Estimated by a model fitted to DFT

[ML-r²SCAN+rVV10] BaNb7O9(001) on top of MgCu2(100): work per unit area to separate the interface into two free surfaces = 1.77 J m⁻²
[ML-r²SCAN+rVV10] W2B(211) on top of tetragonal GeO2(110) (remark: this method failed a lab check: work of separation): work per unit area to separate the interface into two free surfaces = 1.88 J m⁻²
[ML-r²SCAN+rVV10] Nb3B4(101) on top of SiO2(001) (I-42d) (remark: this method failed a lab check: work of separation): work per unit area to separate the interface into two free surfaces = 2.18 J m⁻²
[ML-r²SCAN+rVV10] Pm-3n W(100) on I4/mcm Ta5Si3(211): work per unit area to separate the interface into two free surfaces = 5.3 J m⁻²
[ML-r²SCAN+rVV10] Cmc21 Gd3GaO6(110) on Fm-3m MgS(100): work per unit area to separate the interface into two free surfaces = 0.96 J m⁻²
[ML-r²SCAN+rVV10] MoSe2(0001) on top of VFeSb(110): work per unit area to separate the interface into two free surfaces = 0.75 J m⁻²
[ML-r²SCAN+rVV10] ZrH2(101) on top of Ta2B(001): work per unit area to separate the interface into two free surfaces = 3.25 J m⁻²
[ML-r²SCAN+rVV10] TaS2(0001) on top of Nb2C(100): work per unit area to separate the interface into two free surfaces = 2.51 J m⁻²